## alpha-hexalithium uranate
ML-HSE06 hybrid DFT results
estimated SOC-corrected minimum direct gap: 4.01 eV

## hexagonal BaF3 (space group P-6)
ML-HSE06 hybrid DFT results
estimated SOC-corrected minimum direct gap: 3.42 eV

## tetragonal HoTe2O4I (space group P4/mmm)
ML-GW (G0W0@r2SCAN) results
remark: 4f levels left out
estimated SOC-corrected minimum direct gap: 2.23 eV

## tetragonal Ra3Zr2Se7 (space group I4/mmm)
ML-r2SCAN+rVV10 results
estimated SOC-corrected minimum direct gap: 0.54 eV

## triclinic Al3InGa2Te9 (space group P1)
ML-r2SCAN+rVV10 results
estimated SOC-corrected minimum direct gap: 1.22 eV

## orthorhombic AcBi2O4Cl (space group Cmm2)
ML-r2SCAN meta-GGA results
estimated SOC-corrected minimum direct gap: 2.09 eV

## rhombohedral ZnAlSbTe (space group R3m)
ML-GW (G0W0@r2SCAN) results
estimated SOC-corrected minimum direct gap: 2.11 eV

## monoclinic Ba2Sr4Hf3S12 (space group P21/m)
ML-r2SCAN+rVV10 results
estimated SOC-corrected minimum direct gap: 1.39 eV